# Output of a DFT surrogate for real and hypothetical materials

ML-DFT (r2SCAN) predicts that the Ca_S–S_Ca double antisite in CaCu₄S₃ (space group No. 63) (charge: 0) has an energy to exchange two nearby atoms of 4.84 eV. ML-r2SCAN+rVV10 predicts that Na(110) on N-terminated antiperovskite-type Ti₃AlN(111) (remark: this method failed a lab check) has a work of separation of 1.28 J/m². ML-DFT (r2SCAN) predicts that an ordered Mg₀.₃Zn₀.₇F₂(110) slab (space group No. 65) has a surface energy of 0.66 J/m2. ML-DFT (r2SCAN) gives Ni₃Ru deposited on a-HfO₂, with 7 O/nm² at the interface (remark: a learned potential made the glass) a unrelaxed work of separation of 2.44 J/m². ML-r2SCAN+rVV10 predicts that the Rh(110)/1L WS₂ junction has a unrelaxed work of separation of 1.67 J/m². ML-DFT (r2SCAN) predicts that Na₂Lu₂Zr₂PbF₁₈ (space group No. 141) has a formation energy of -3.81 eV/atom. ML-r2SCAN with hybrid band edges gives the a-Al₂O₃/1L MoTe₂ interface (remark: a learned potential made the glass; this method failed a lab check) an electron barrier of 1.49 eV. ML-DFT (r2SCAN) predicts that amorphous Co48Ni23Fe21Si8 (remark: a learned potential made the glass; the modulus is about 15% above a fully relaxed glass's) has a Young's modulus of 152 GPa.